## trigonal RbCaYCl₆ [P3̄1c, trigonal]
ML-r2SCAN+rVV10 shifted to the HSE06 gap results
optical anisotropy Δn (589 nm): 0.0112

## monoclinic Ge₈H₁₆CuF₆N₄O₄V [P2/c, monoclinic]
ML-r2SCAN+rVV10 results
predicted min. direct gap: 1.43 eV

## cubic Ti₇N₈ [P4̄3m, cubic]
ML-r²SCAN results
Im ε_inter at ħω = 1.5 eV: 7.6

## Ba3CaHg16Pt8 [I4mm]
ML-r²SCAN results
C12: 59 GPa

## orthorhombic Sm₃Ir₂Si₂ [Cmcm, orthorhombic]
ML-r²SCAN results
ratio of bulk modulus to shear modulus: 2.11

## rhombohedral CsGdS₂(0001) surface [R3̄m, rhombohedral], from the bulk band edges
ML-r2SCAN+rVV10 results
electron affinity χ: -0.48 eV

## cubic Na₃NbS₄ [P4̄3m, cubic], Na self-interstitial, in the growth that favours it most
ML-r2SCAN+rVV10 with HSE06 band edges results
remark: further charges may be stable
formation energy at the VBM for charge state -1: 5.33 eV

## Co₂Si(101) on top of MgBr₂(0001)
ML-r2SCAN+rVV10 results
potential step due to the interface dipole: 1.06 eV

## triclinic Mg₂Mn₂VGaO₈ [P1, triclinic]
ML-r2SCAN+U shifted to the HSE06 gap results
real part of the complex refractive index at 589 nm: 2.33

## tetragonal Zr₅PdZn₄ [P4/mmm, tetragonal]
ML-r²SCAN results
hydrostatic bulk modulus: 120 GPa

## Sn7Zn [I4/mmm]
ML-r²SCAN results
minimum plasma frequency: 7.80 eV

## tetragonal Bi₇Sb₃O₁₈ [P4₁2₁2, tetragonal]
ML-DD-r2SCANH with spin-orbit coupling results
DD-r²SCANH E_g(min. direct) − E_g(fundamental): 0.044 eV

## HTbO2 [P21/c], (102) surface, from the bulk band edges
ML-r²SCAN results
remark: 4f levels left out
electron affinity χ: 1.03 eV

## cubic HfMgMnGaCu₂Pt₇ [F4̄3m, cubic]
ML-r²SCAN results
Im ε_inter at ħω = 1.25 eV: 28.9

## monoclinic ScNbAlVO₈ [Cm, monoclinic]
ML-r2SCAN+U results
volume per atom: 11.6 Å³/atom

## SrInBi2Te4Se [Fmm2]
ML-r2SCANh results
magnetic moment: 0.000 μB per atom

## monoclinic TaSN [P2₁/c, monoclinic], neutral N vacancy defect, N-rich
ML-r²SCAN results
unrelaxed defect formation energy: 3.59 eV

## cubic Ca₂GaNbO₆ [F4̄3m, cubic]
ML-r²SCAN results
cohesion energy: 5.96 eV atom⁻¹

## orthorhombic CsBaPS₄ [Pnma, orthorhombic]
ML-r2SCAN+rVV10 and r2SCAN results
polaron-renormalized electron effective mass: 1.39 m_e

## orthorhombic Sc₄Cu₅Ni₅IrRh [Cmc2₁, orthorhombic]
ML-r²SCAN results
Im ε_inter at ħω = 1 eV: 42.3

## Mn5Ga3Ge2 [Cmcm]
ML-GGA-PBEsol results
tensile modulus: 190 GPa

## YbMgW4Sn2 [P4/mmm]
ML-r²SCAN results
electronic density of states N(E_F) with SO coupling: 0.80 per eV per atom

## La10Ge3Te3 [P-62m]
ML-r²SCAN results
C12: 37 GPa

## tetragonal Ca₂AgCu₂ [P4/mbm, tetragonal]
ML-r²SCAN results
root mean square (RMS) electron velocity on the Fermi surface: 6.74 ×10⁵ m/s